Learned estimates of DFT results for materials that may not exist.

When the (11-2) surface of KRhTiO4 [P21/m] is calculated with ML-r²SCAN, the ionization potential is 4.1 eV. When Be$_{2}$CuGaS$_{5}$Se$_{2}$ (010) [Ccce] is calculated with ML-r²SCAN, the ionization potential is 5.5 eV. We ran ML-r²SCAN on Ag$_{3}$NO$_{4}$ (100) [Pnma] and found that its ionization potential is 5.7 eV. We ran ML-r²SCAN on a (001)-oriented surface of rubidium potassium rhenium hydride RbKReH$_{9}$ [Pnma] and found that its ionization potential is 6.4 eV. We ran ML-r²SCAN on As$_{2}$Be$_{3}$S$_{15}$Zn (11$\bar{2}$0) [R3m] and found that its ionization potential is 5.8 eV. We ran ML-r²SCAN on a (112)-oriented surface of silver iron iodide AgFeI$_{4}$ [I$\bar{4}$] and found that its ionization potential is 6.3 eV. When the (001) surface of Hg7PtV16O48 [P-1] is calculated with ML-r²SCAN, the ionization potential is 6.4 eV. When Lu$_{2}$O$_{2}$Se (103) [I4/mmm] is calculated with ML-r²SCAN, the ionization potential is 4.4 eV.